Output of a DFT surrogate for real and hypothetical materials:

We ran ML-DFT-HSE06 on the Ca2CoSO6 (10-1) surface (space group P21/c, no. 14) (from the bulk band edges) and found that its ionization potential is 6.6 eV.
We ran ML-DFT-r2SCAN on the (001) surface of Mg2P2O7(O2) (space group C2/c) (from the bulk band edges) and found that its ionization potential is 8.2 eV.
We ran ML-DFT-HSE06 on the Li2BeGeO4 (010) surface (space group C2221, no. 20) (from the bulk band edges) and found that its ionization potential is 7.8 eV.
We ran ML-DFT-HSE06 on the (110) surface of AlHfNbO6 (space group P42nm) (from the bulk band edges) and found that its ionization potential is 8.4 eV.
We ran ML-DFT-HSE06 on the SiGeN2O (10-10) surface (space group P-3m1, no. 164) (from the bulk band edges) and found that its ionization potential is 7.5 eV.
We ran ML-DFT-HSE06 on the BaMg10Te6Se5 (001) surface (space group P21, no. 4) (from the bulk band edges) and found that its ionization potential is 6.0 eV.
When the (101) surface of PdSn2O6 (space group P42/mnm) (from the bulk band edges) is calculated with ML-DFT-r2SCAN, the ionization potential is 7.4 eV.
We ran ML-DFT-r2SCAN on the (100) surface of Y2O3 (space group Pccn) (from the bulk band edges) and found that its ionization potential is 6.3 eV.
We ran ML-DFT-HSE06 on the Rb3Er(PO4)2 (01-11) surface (space group P-3m1, no. 164) (from the bulk band edges) (remark: 4f levels left out) and found that its ionization potential is 6.0 eV.
When the CuC4N2H4Br2 (001) surface (space group C2/m, no. 12) (from the bulk band edges) is calculated with ML-r2SCAN+rVV10, the ionization potential is 6.3 eV.
We ran ML-DFT-HSE06 on the CsNbB2O6 (100) surface (space group Pmn21, no. 31) (from the bulk band edges) and found that its ionization potential is 8.0 eV.
We ran ML-DFT-r2SCAN on the (110) surface of Na2CaPaF8 (space group P42) (from the bulk band edges) and found that its ionization potential is 3.6 eV.